Rough figures, taken from calculations and perturbed at random.

What does approximate r²SCAN give for the substitutional impurity energy on the germanium site in the second atomic plane of Si0.5Ge0.5, referenced to the principal interface site of bismuth replacing germanium or silicon at the interface of Si0.5Ge0.5 grown on (001)-oriented germanium (1.55×10¹⁴ per cm²) (remark: the alloy is an ordered stand-in)? about 0.04 eV.
Density functional theory with approximate r²SCAN puts the E(Si site, 1st atomic layer of Si) − E(main interface site) for P in place of Ge or Si at the interface of Si0.5Ge0.5 on Si(001) (1.69×10¹⁴ per cm²) (remark: the alloy is an ordered stand-in) at 0.07 eV.
With the approximate HSE06 functional, the ΔE (substituting for Ga in bulk GaSb, relative to the main interface site) for Mn in place of Ga at the interface of InAs on GaSb(001) (1.33×10¹⁴ per cm²) works out to 0.01 eV.
Method: approximate r²SCAN; property: energy difference ΔE when replacing Ga in the fourth GaAs atomic layer, measured from the main interface site; structure: Ga- or In-site Mg at the In0.5Ga0.5P-on-GaAs(001) interface (1.56×10¹⁴ per cm²); value: about 0.2 eV.
Turning to the Ge/Si(110) heterojunction with Te on an interfacial Ge or Si site (1.59×10¹⁴ per cm²), the approximate r²SCAN energy difference ΔE for Si-site substitution in bulk-like Si, measured from the main interface site amounts to about 0.13 eV.
Approximate r²SCAN predicts the substitutional impurity energy on the silicon site in the second atomic plane of Si0.5Ge0.5, referenced to the principal interface site for substitutional Zn on Ge or Si sites at the Si0.5Ge0.5/Si(110) interface (1.19×10¹⁴ per cm²) (remark: the alloy is an ordered stand-in) to be 0.03 eV.
Property: energy change on moving the impurity from the main interface site to the Ga site in the first atomic layer of Al0.5Ga0.5As; system: Zn in place of Al or Ga at the interface of Al0.5Ga0.5As on GaAs(001) (1.56×10¹⁴ per cm²); approximate r²SCAN value: about 0.1 eV.
The approximate r²SCAN energy change on moving the impurity from the main interface site to the Si site in the first atomic layer of Si0.75Ge0.25 for Tl in place of Ge or Si at the interface of Si0.75Ge0.25 on Si(001) (1.69×10¹⁴ per cm²) (remark: the alloy is an ordered stand-in) is 0.03 eV.
Note that the approximate r²SCAN energy of an interstitial in bulk Si0.5Ge0.5 relative to the main interface site for substitutional S on Ge or Si sites at the Si0.5Ge0.5/Si(110) interface (1.19×10¹⁴ per cm²) (remark: the alloy is an ordered stand-in) is 0.0 eV.
Approximate r²SCAN predicts the substitutional impurity energy on the silicon site in the second atomic plane of Si0.75Ge0.25, referenced to the principal interface site for Ga substituting for Ge or Si at the Si/Si0.75Ge0.25(001) interface (1.66×10¹⁴ per cm²) (remark: the alloy is an ordered stand-in) to be 0.04 eV.
For substitutional As on Ge or Si sites at the Si0.5Ge0.5/Si(001) interface (1.69×10¹⁴ per cm²) (remark: the alloy is an ordered stand-in), the substitutional impurity energy in the second atomic plane of silicon, referenced to the principal interface site expected from approximate r²SCAN is 0.13 eV.
For interfacial F_i in GaP/Si(001) (1.69×10¹⁴ per cm²), the approximate r²SCAN ΔE (interface interstitial minus main interface site) is about 0.06 eV.
